Machine-learning estimates, not calculations

According to ML-estimated HSE06, the nearest-neighbour configuration of the P_Ga substitutional defect and Ge occupying one Ga site in β-Ga2O3 has a binding energy (positive if they attract) (Fermi level at mid-gap) of -0.62 eV.

According to ML-HSE06, Al on the Hf sublattice with the Li interstitial as its nearest neighbour in polar orthorhombic HfO2 has a binding energy of the 0 complex of 0.95 eV.

At the ML-HSE06 level, Be on Zr's site next to interstitial Li in monoclinic ZrO2 (P21/c) shows a binding energy in the neutral charge state of 4.98 eV.

According to ML-estimated HSE06, C on N's site next to Ca on Ga's site in wurtzite GaN has a binding energy (positive if they attract) (C_N(0) + Ca_Ga(-1) → C_N–Ca_Ga(-1)) of 0.41 eV.

At the ML-estimated HSE06 level, In at a site normally held by Al next to the Zn-on-Al substitution in wurtzite AlN shows a binding energy (positive if they attract) (In_Al(0) + Zn_Al(+1) → In_Al–Zn_Al(+1)) of 0.01 eV.

According to surrogate HSE06, Sb on Hf's site next to Sc on Zr's site in Hf0.5Zr0.5O2 in hafnia's polar orthorhombic form, with Hf and Zr in alternate (001) planes has a binding energy for E_F pinned at the conduction band's bottom of -0.02 eV.

At the ML-estimated HSE06 level, a complex of an extra H atom between lattice sites and the S-on-As substitution at nearest-neighbour separation in zinc-blende BAs shows a binding energy (positive if they attract) (Fermi level at the valence band's top) of -0.05 eV.

According to ML-estimated HSE06, the F_O-Fe_i pair in A-type La2O3 has a complex binding energy for total charge +1 of 0.18 eV.